Surrogate-model predictions for possibly hypothetical materials:

ML-r²SCAN run on NiRb₂H₄ (P4₂/mnm) finished: clamped-ion dielectric permittivity ε(∞) = 2.84
ML-r²SCAN run on Sn₂Ba₃Cl₁₀ (R3̄m) finished: high-frequency dielectric constant ε∞ (r2SCAN) = 3.55
ML-r²SCAN run on Ti₂GaLiO₆ (C2/m) finished: high-frequency dielectric constant ε∞ (r2SCAN) = 4.53
ML-r²SCAN and r²SCAN+rVV10 run on Tl₂Si₂SnTeAuSe₂ (Iba2) finished: clamped-ion dielectric permittivity ε(∞) = 12.5
ML-r²SCAN run on Sc₂Lu₂Y₂TeO₁₂ (Imm2) finished: clamped-ion dielectric permittivity ε(∞) = 4.11
ML-r²SCAN run on HfScAcBaO₆ (P1) finished: clamped-ion dielectric permittivity ε(∞) = 4.45
ML-HSE06, on the structure from r²SCAN+U run on InYO₃ (R3c) finished: clamped-ion dielectric permittivity ε(∞) = 3.88
ML-HSE06 run on ScNaP₄O₁₂ (C2/c) finished: clamped-ion dielectric permittivity ε(∞) = 2.46
ML-r²SCAN run on CuKAsO₄ (I4̄) finished: clamped-ion dielectric permittivity ε(∞) = 3.17
ML-r²SCAN and HSE06 run on IrCeCaO₆ (P3̄1c) finished: clamped-ion dielectric permittivity ε(∞) = 5.78
ML-r²SCAN and r²SCAN+rVV10 run on VNaCs₂Se₄ (P2/c) finished: clamped-ion dielectric permittivity ε(∞) = 4.50
ML-r²SCAN run on AlInMgBr₆ (P312) finished: clamped-ion dielectric permittivity ε(∞) = 3.57